Predictions of a model fitted to DFT:

| Crystal | Theory | Remark | Work of separation [J/m²] |
|---|---|---|---|
| Au(001) on TiB(101) (FeB structure) | ML-r²SCAN+rVV10 | this method failed a lab check | 3.1 |
| Ir(111) in contact with CuAl2-type Ni2B(101) | ML-r²SCAN+rVV10 | this method failed a lab check | 4.7 |
| Ba(110) on MoSi2(101) (molybdenum disilicide structure) | ML-r²SCAN+rVV10 | this method failed a lab check | 2.2 |
| Cr(110) in contact with Ga2O3(11−20) (corundum type) | ML-r²SCAN+rVV10 | this method failed a lab check | 2.8 |